Values estimated by a neural network for materials that may not exist (not calculations)

Sc(0001) on MoO2(100) (tugarinovite structure) by ML-r2SCAN+rVV10 (remark: this method failed a lab check) → contact angle 3 deg
La(111) on LiCl(001) (rock salt structure) by ML-r2SCAN+rVV10 (remark: this method failed a lab check) → contact angle 122 deg
Al(001) on a ZnTiO₃(0001) (ilmenite structure) substrate by ML-r2SCAN+rVV10 (remark: this method failed a lab check) → contact angle 86 deg
NiAl(110) on an YVO₄(110) (zircon structure) substrate by ML-r2SCAN+rVV10 (remark: this method failed a lab check) → contact angle 129 deg
Hf(0001) on VC(001) (rock salt structure) by ML-r2SCAN+rVV10 (remark: this method failed a lab check) → contact angle 30 deg
TiN(001) on ZnWO4(010) (wolframite structure) by ML-r2SCAN+rVV10 (remark: this method failed a lab check) → contact angle 115 deg
Ca(001) on an OsO₂(110) (rutile structure) substrate by ML-r2SCAN+rVV10 (remark: this method failed a lab check) → contact angle 0 deg
Ru(0001) on Re-ended ReB2(0001) (rhenium diboride structure) by ML-r2SCAN+rVV10 (remark: this method failed a lab check) → contact angle 42 deg
CoAl(110) on a N-terminated MoN(112̄0) (δ-MoN structure) substrate by ML-r2SCAN+rVV10 (remark: this method failed a lab check) → contact angle 97 deg
Pd(111) on a Ca-terminated CaSnO₃(010) (orthorhombic perovskite structure) substrate by ML-r2SCAN+rVV10 (remark: this method failed a lab check) → contact angle 112 deg
In(101) on a Nb-terminated Nb₂AlC(0001) (211 MAX structure) substrate by ML-r2SCAN+rVV10 (remark: this method failed a lab check) → contact angle 0 deg
CuPd(110) on an Al₂O₃(112̄0) (corundum structure) substrate by ML-r2SCAN+rVV10 (remark: this method failed a lab check) → contact angle 110 deg
NiAl(110) on a CaWO₄(001) (scheelite structure) substrate by ML-r2SCAN+rVV10 (remark: this method failed a lab check) → contact angle 137 deg
Mg(0001) on B2O3(01−11) (trigonal boria structure) by ML-r2SCAN+rVV10 (remark: this method failed a lab check) → contact angle 128 deg
Cd(0001) on a Ti₂N(110) (anti-rutile structure) substrate by ML-r2SCAN+rVV10 (remark: this method failed a lab check) → contact angle 0 deg
CuPd(110) on WSi2(101) (molybdenum disilicide structure) by ML-r2SCAN+rVV10 (remark: this method failed a lab check) → contact angle 22 deg